Estimates, from a fitted model

Columns: ML-estimated nanoindentation hardness [GPa]; ML-estimated formation enthalpy [eV per atom]; ML-estimated highest zone-centre phonon frequency [cm⁻¹]; ML-estimated Debye temperature [K]
Ir4Ru3Yb5, 3.25 -0.55 220 200
Nb0.93W0.07, 1.62 -0.02 230 270
BaCu3S12Ti4, 2.77 -1.27 390 330
Nb2Tm, 2.59 -0.03 230 190
AgBaBiGeS4, 1.87 -0.89 370 210
SbSe4Tl3, 0.57 -0.30 220 110
Ta0.6Mo0.4C, 19.0 -0.49 660 620
HfTi2 (Fd-3m), 3.07 -0.02 220 270
MgZn1.3Si0.7, 5.8 -0.15 310 400
CuS3Sr2, 2.62 -1.70 330 300
Cr0.22V0.78C, 27.7 -0.43 720 870
Co0.6Cr1.4FeGe, 5.8 -0.14 280 430
Ta0.8V0.2C, 34.5 -0.69 720 610
Mn7O3 (No. 62), 6.8 -1.06 480 440
Ta1.31Cd1.69, 3.62 0.10 230 260
SrGa4S7, 4.07 -1.22 420 290